Machine-learning estimates:

Compound; Symmetry; Method; Formation energy [eV/atom]
tetragonal Sn₂Y₆N; P4/mmm; ML-DFT (r2SCAN); -0.90
HfZnGa; P-6m2; ML-DFT (r2SCAN); -0.43
cubic RuFeTa₂; Fm3̄m; ML-DFT (r2SCAN); -0.21
triclinic Pt₃Pd₄P₂; P1̄; ML-DFT (r2SCAN); -0.41